Machine-learning estimates, not calculations

| compound | functional | remark | separation work [J/m2] |
|---|---|---|---|
| I-43d Bi4Si3O12(110) on P42/nmc ZrO2(100) | ML-estimated r2SCAN+rVV10 | - | 1.41 |
| tetragonal NbAs(103) deposited on tetragonal SrNb4O6(001) | ML-estimated r2SCAN+rVV10 | - | 1.33 |
| fcc Pt(111) deposited on rhombohedral CaCN2(01-12) | ML-estimated r2SCAN+rVV10 | this method failed a lab check: work of separation | 1.05 |
| orthorhombic LaRh(010) deposited on cubic SnTe(100) | ML-estimated r2SCAN+rVV10 | this method failed a lab check: work of separation | 1.58 |
| hexagonal Pr(0001) deposited on hexagonal WN(0001) | ML-estimated r2SCAN+rVV10 | - | 4.38 |
| Im-3m Na(100) on Pnma BaBr2(001) | ML-estimated r2SCAN+rVV10 | this method failed a lab check: work of separation | 0.34 |
| cubic CdF2(111) deposited on cubic BeSe(111)A | ML-estimated r2SCAN+rVV10 | - | 1.46 |
| I41md NbP(103) on Fm-3m PbTe(100) | ML-estimated r2SCAN+rVV10 | this method failed a lab check: work of separation | 0.72 |